MgCsF₃ [Pm] / ML-r2SCAN+U (remark: without LO-TO splitting) / highest zone-center phonon frequency: 474 cm-1
Cd₃Y₂Si [P3̄] / ML-r²SCAN (remark: without LO-TO splitting) / highest zone-center phonon frequency: 263 cm-1
Bi₄Mg₄Tm₉Er₃Se₁₂ [R3m] / ML-r2SCAN+rVV10 (remark: without LO-TO splitting) / highest zone-center phonon frequency: 265 cm-1
huntite-type PrFe₃B₄O₁₂ / ML-r2SCAN+U (remark: without LO-TO splitting) / highest zone-center phonon frequency: 1308 cm-1